Machine-learning estimates for materials that may not exist (not simulated directly)

Compound; Symmetry; Case; Method; Remark; Result
Ag2ZnSiO4(010)/Lu2Si2O7(010) heterojunction; -; -; ML-r2SCAN+rVV10 with HSE06 band edges; -; valence-band edge of Ag2ZnSiO4 above that of Lu2Si2O7 0.81 eV
amorphous tin zinc germanium oxide (Sn0.67Zn0.23Ge0.1O1.77); -; -; ML-r2SCAN+rVV10; a learned potential made the glass; tensile modulus 117 GPa
a-Al2O3/Ba3Ti interface; -; -; ML-r2SCAN; a learned potential made the glass; ideal work of separation with unrelaxed surfaces 2.59 J/m^2
Pd2Pt3Si2; Ibam; (010) surface; ML-r2SCAN; -; WF 5.02 eV